Surrogate-model predictions

ML-HSE06 predicts that the Zn-on-Zr substitution paired with the W_Zr substitutional defect at nearest-neighbour distance in monoclinic ZrO2 has a binding energy of the +2 complex of 0.41 eV.
ML-estimated HSE06 predicts that a Re atom occupying a Zr site next to a Ta atom occupying a Hf site in HfZrO4 (Pc) (an ordered alloy) has an energy gain upon Re_Zr(+1) + Ta_Hf(+1) → Re_Zr–Ta_Hf(+2) of 0.02 eV.